compound, space group, system, functional, remark, result
C₁₄H₁₃NO₄, "Pc, No. 7", -, ML-hybrid DFT (HSE06), -, predicted bandgap 3.4 eV
K₂Pt(110) [Fm3̄m] with a RbF(100) [Fm3̄m] overlayer, -, -, ML-r2SCAN+rVV10 with HSE06 band edges, -, valence band offset of the film with respect to the substrate -4.9 eV
non-crystalline Ge₈Se₇₇Si₁₅, -, -, ML-r2SCAN+D3, a learned potential made the glass, predicted bandgap without tail states 1.9 eV
O₅TeV, "P4/n, No. 85", -, ML-PBEsol+U, -, electronic dielectric constant 5.3
GaGdS₃, "Pnma, No. 62", -, ML-DFT (r2SCAN), -, electron band mass 1.1 m₀
MgS0.3125Te0.6875/In0.3125Ga0.6875P on CdSe0.6875Te0.3125(110), -, -, ML-HSE06 + SOC, this method failed a lab check, valence band offset of the first layer with respect to the second layer -0.9 eV
RhSe₄Ta, "Cm, No. 8", -, ML-hybrid DFT (HSE06), -, predicted bandgap 0.6 eV
CrGe₈Ir₈Pt₆V₃, "P4/mmm, No. 123", -, ML-DFT (r2SCAN), -, ΔEf -0.4 eV/atom
BaCoO₇YZn₃, "Cmc2₁, No. 36", -, ML-DFT (r2SCAN), without LO-TO splitting, maximum zone-center phonon frequency (no LO-TO splitting) 665 cm-1
Bi3B5O12, Pnma, at 300 K, ML-r2SCAN+rVV10, -, lattice thermal conductivity without isotope scattering 1.9 W m⁻¹ K⁻¹
Co₁₂Ge₈MgRh₂Si₂Sr₂, "P6̄m2, No. 187", -, ML-DFT (r2SCAN), -, bulk modulus B 138 GPa
(010) γ-BaO₆P₂ surface, -, from the bulk band edges, ML-DFT (r2SCAN), -, IP 8.8 eV